Estimates for ideal, clean interfaces

Compound	Method	Remark	W_sep [J/m2]
I-4 Ni3P(101) on Pm-3m Ni3Ge(111)	surrogate r²SCAN+rVV10	-	3.3
cubic V3Si(110) on a CsCl-type TlCl(110) substrate	surrogate r²SCAN+rVV10	this method failed a lab check: work of separation	1.6